Machine-learning estimates, not calculations

compound & theory & separation work [J/m^2] \\
\hline
Pmn21 WTe2(001) on P-62m Pd2Si(10-10) & estimated r2SCAN+rVV10 & 1.31 \\